Approximate values: calculated results with some random noise added.

For P-3m1 Ta2C(0001) on Pnma BaSi2O5(100) (remark: this method failed a lab check: a barrier's change between two metals on one substrate), the approximate r2SCAN+rVV10 with HSE06 band edges φBp is about 2.29 eV.
Next is a Mg_Ga-Cd_Ga pair in gallium(III) phosphide (GaP), where approximate hybrid DFT (HSE06) puts the binding energy Eb for neutral defects (isolated defects minus complex) at about 0.29 eV.
The short answer is that the approximate DFT (r2SCAN) diffusion activation energy Q for diffusion of the Mg_Rh-Vac_Rh complex in metallic rhodium (Rh) is 3.51 eV.
For the Ec − ε(-1/0) of P on N's site next to a vacancy of N in wurtzite GaN (P63mc), approximate hybrid DFT (HSE06) yields about 0.02 eV.
The predicted φBn for a film of Lu3Si5 on silicon(100), with Pt segregation (remark: this method failed its lab check), using approximate r2SCAN with HSE06 band edges, is -0.04 eV.
For diffusion of the In_Ru-Vac_Ru complex in ruthenium metal (Ru), the formation energy of a vacancy expected from approximate DFT (r2SCAN) is 2.91 eV.
Going by approximate r2SCAN (Ansatz, on a learned potential's structure, mesh ang: 15), the segregation energy per defect for the 2× supercell of a Σ27(115) Cu GB with S_Cu at the large-volume site should be -1.0 eV.
For a system consisting of a Mg_Ti-Mg_Ti pair in rutile (titania) (remark: sensitive to the host's soft mode), the approximate hybrid DFT (HSE06) metastable ε(-2/-1) − Ev is 0.81 eV.
The approximate hybrid DFT (HSE06) number for the interface segregation energy with respect to a bulk-like site in GaN of S in place of N at the interface of In0.25Ga0.75N on GaN(0001) (2.85×10¹⁴ per cm²) is -0.49 eV.
Within the approximate hybrid DFT (HSE06) approximation, the metastable Ec − ε(-2/-1) for a H_i-H_i pair in alpha-quartz silicon dioxide (remark: the host may rearrange around H_i–H_i(-2)) takes the value 2.47 eV.
Question: For Mo(110) on SrMoO4(001) (scheelite structure), what is the φBn in approximate r2SCAN+rVV10 with HSE06 band edges? Answer: about 0.5 eV.
Based on approximate DFT (r2SCAN), the Em (3D) for diffusion of the La_B-Vac_B complex in zincblende boron nitride (3- charge state) is estimated at 5.37 eV.
Entry for the niobium diselenide/monolayer bismuth oxyiodide contact: approximate r2SCAN+rVV10 unrelaxed work of adhesion = about 0.1 J/m².
The approximate r2SCAN with HSE06 band edges number for the φBn of a film of ScAg4 on gallium nitride (0001) (remark: this method failed its lab check) is 0.67 eV.
For a vacancy of Se next to a vacancy of Zn in zinc-blende ZnSe (F-43m), the binding energy Eb for Fermi level at the conduction band minimum (isolated defects minus complex) at the approximate hybrid DFT (HSE06) level of theory is about 0.94 eV.
According to approximate DFT (r2SCAN), the interface segregation energy with respect to a bulk-like site in GaN for the In0.25Ga0.75N/GaN(0001) heterostructure with an interfacial N atom replaced by C (2.85×10¹⁴/cm²) equals about -0.17 eV.
In the case of F in an interfacial interstitial site of the Si0.5Ge0.5/Si(001) heterostructure (1.69×10¹⁴/cm²) (remark: the alloy is an ordered stand-in), the E_rel of an interstitial in bulk Si vs. the main interface site from approximate DFT (r2SCAN) is 0.0 eV.
System: the AlxGa1−xAs (x = 0.625)/AlAs1−xPx (x = 0.125) interface, (110) orientation, at the in-plane lattice constant of GaAs; functional: approximate HSE06 with spin–orbit coupling; conduction band lineup (AlAs0.875P0.125 measured from Al0.625Ga0.375As): -0.42 eV.
